Machine-learning estimates, not calculations

When the 1NN complex of the N_i defect with Al substituting for Hf in monoclinic HfO2 is calculated with estimated HSE06, the binding energy of the +1 complex is 1.98 eV. When a complex of Li replacing a Ge atom and interstitial Cu in alpha-quartz GeO2 [P3121] is calculated with surrogate HSE06, the binding energy of the -1 complex is 3.38 eV. When a complex of arsenic in place of one silicon atom and nitrogen replacing a silicon atom in 4H-SiC is calculated with estimated HSE06, the complex binding energy for total charge +1 is 0.25 eV. We ran estimated HSE06 on a complex of a single Fe atom replacing Al and O occupying one N site at nearest-neighbour separation in 2H-AlN and found that its binding energy in the neutral charge state is 3.11 eV. When the V_O-Cr_i pair in θ-Al2O3 is calculated with ML-predicted HSE06, the charge-conserving binding energy for v_O(0) + Cr_i(-1) → v_O–Cr_i(-1) is 1.52 eV. When the Sc_Hf substitutional defect in the first coordination shell of Ag at a site normally held by Hf in HfZrO4 [Pc] (an ordered alloy) is calculated with ML-estimated HSE06, the defect-pair binding energy for Ag_Hf(-1) + Sc_Hf(-1) → Ag_Hf–Sc_Hf(-2) is 0.23 eV. When a single La atom replacing Zn adjacent to the H interstitial in wurtzite ZnO is calculated with ML-estimated HSE06, the binding energy (positive if they attract) (La_Zn(+1) + H_i(+1) → La_Zn–H_i(+2)) is -0.37 eV. We ran surrogate HSE06 on F in place of one O atom paired with Si at a Zn site in InGaZnO4 [P2/m] (an ordered alloy) and found that its charge-neutral pair binding energy is -0.77 eV. When Nb occupying one Y site and the Mo_Y substitutional defect side by side in C-type Y2O3 is calculated with ML-HSE06, the binding energy when E_F lies at mid-gap is -0.12 eV. We ran ML-HSE06 on the nearest-neighbour pair of Mo on the Ga sublattice and one H atom in an interstitial position in β-Ga2O3 and found that its energy lowering upon pairing, Mo_Ga(+1) + H_i(+1) → Mo_Ga–H_i(+2) is -0.32 eV. We ran estimated HSE06 on Ga on P's site next to interstitial C in zinc-blende InP and found that its binding energy (positive if they attract) (Ga_P(0) + C_i(+1) → Ga_P–C_i(+1)) is 1.39 eV. We ran ML-predicted HSE06 on a nearest-neighbor pair of a F atom at an interstitial site and a S atom occupying a Si site in diamond cubic Si [Fd-3m] and found that its binding energy (positive if they attract) (between neutral defects) is 1.86 eV. When the 1NN complex of Y occupying one Si site with Co at an interstitial site in SiGe, ordered as zinc blende (the real alloy is random) is calculated with ML-estimated HSE06, the binding energy, neutral complex from neutral partners is 1.47 eV. When a complex of Ge on the C sublattice and F at a site normally held by C at nearest-neighbour separation in C [Fd-3m] is calculated with estimated HSE06, the reaction energy gain for F_C(+1) + Ge_C(0) → F_C–Ge_C(+1) is 2.31 eV. We ran ML-HSE06 on the first-neighbour pair formed by a single Cl atom replacing As and Ag on the Ga sublattice in zinc-blende GaAs [F-43m] and found that its binding energy (positive if they attract) (Fermi level at the conduction band's bottom) is 1.17 eV. When the nearest-neighbour configuration of N at an interstitial site and a single Y atom replacing Ga in α-GaN is calculated with ML-estimated HSE06, the complex binding energy for total charge +2 is 0.17 eV. We ran surrogate HSE06 on Li substituting for B with Na occupying one B site as its nearest neighbour in h-BN [P63/mmc] and found that its pair binding energy at total charge 0 is 3.26 eV. When a complex of substitutional F on the O sublattice and a Re atom occupying a Zr site in monoclinic ZrO2 is calculated with ML-estimated HSE06, the neutral-state association energy is 0.57 eV. When a complex of substitutional W on the In site and substitutional Zn on the Ga site at nearest-neighbour separation in CuAu-I ordered InGaAs2 (an ordered alloy) is calculated with ML-predicted HSE06, the neutral-state association energy is 0.93 eV. We ran ML-predicted HSE06 on interstitial Li with substitutional In on the Sr site as its nearest neighbour in tetragonal SrTiO3 [I4/mcm] and found that its pair binding energy for a Fermi level at the host's own trapped hole's level is 0.11 eV. We ran estimated HSE06 on carbon replacing a phosphorus atom paired with a titanium atom occupying a gallium site in 3C-GaP and found that its binding energy evaluated at mid-gap is 0.43 eV. We ran surrogate HSE06 on the nearest-neighbour pair of one P atom in place of a host S atom and Se at a site normally held by S in bulk 2H-MoS2 and found that its binding energy with the Fermi level at the conduction band's bottom is -0.04 eV. We ran surrogate HSE06 on Si on B's site next to interstitial Cu in cubic BAs [F-43m] and found that its neutral complex dissociation energy is 0.93 eV. We ran ML-estimated HSE06 on C on Al's site next to interstitial Li in rhombohedral LaAlO3 and found that its stabilization energy of the pair in C_Al(+1) + Li_i(+1) → C_Al–Li_i(+2) is 0.5 eV.